Output of a DFT surrogate for possibly hypothetical materials.

With ML-DD-RSH-CAM, we obtain for interstitial O in Bi2O2(SO4) [Ccce] (remark: further charges may be stable) a donor level (+/0) above E_v of 1.13 eV. With ML-r2SCAN+rVV10, we obtain for 2L-AgInP2Se6 (remark: this method failed a lab check) an ideal work of separation of 0.266 J/m^2. With ML-r2SCAN+rVV10, we obtain for NaBi3 [P4/mmm] an estimated bandgap of 0.00 eV. With ML-r2SCAN and r2SCAN+rVV10, we obtain for AuAsS4 [P-1] a static relative permittivity of 6.9. With ML-r2SCAN+rVV10, we obtain for amorphous Sn62Zn28Ge10 oxide (remark: a learned potential made the glass) an elastic modulus of 116 GPa. Calculations on Dy3Ag6Hf5 [Immm, #71] with ML-r2SCAN+rVV10 yield a shear modulus of 39.5 GPa. Calculations on monolayer GaSe on VS2 with ML-r2SCAN+rVV10 with HSE06 band edges (remark: this method failed a lab check) yield an electron injection barrier of 2.08 eV. Calculations on the Al(111) (Fm-3m)/ZnGeO3(0001) (R-3) interface with ML-r2SCAN+rVV10 (remark: this method failed a lab check) yield a work of separation W_sep of 0.99 J/m^2.